Properties predicted by machine learning for real and hypothetical materials

Compound; Space group; Case; Method; Remark; Result
KNbO5Si; P2_1/c, monoclinic; substitutional barium on the potassium site, at the defect's most favorable μ limit; ML-r2SCAN with HSE06 band edges; further charges may be stable; formation energy with the Fermi level at midgap -1.4 eV
MgMn3(111) surface; Pm-3m, cubic; -; ML-r²SCAN; -; vacuum work function 4.0 eV
Ba3Al on amorphous Al2O3 with 2 O/nm² between them; -; -; ML-r²SCAN; "a learned potential made the glass; this method failed a lab check"; effective metal work function 3.1 eV
ZnxMg1−xS (x = 0.0625)/AlP heterostructure on In0.125Al0.875As(001); -; -; ML-HSE06+SOC; this method failed a lab check; conduction-band edge of AlP above that of Zn0.0625Mg0.9375S -0.7 eV
Ge7Ti10; P-31m, trigonal; -; ML-r²SCAN; -; formation energy per atom -0.8 eV atom⁻¹
BBiO4Sr; P2_1/m, monoclinic; -; ML-r²SCAN; without LO-TO splitting; highest Γ-point phonon frequency 975 cm-1
Al8NiO32W7; C2, monoclinic; -; ML-HSE; -; ion-clamped dielectric constant 4.9
CeHf7O16; P-1; -; ML-r²SCAN; -; Tr(κL)/3 of the isotopically pure material at 300 K (BTE, r2SCAN functional) 5 W m⁻¹ K⁻¹